- dilithium polonide (Fm-3m), manganese at the lithium position, growth conditions most conducive to defect formation: ML-r2SCAN with HSE06 band edges (remark: further charges may be stable) formation energy with Fermi level in mid gap 0.44 eV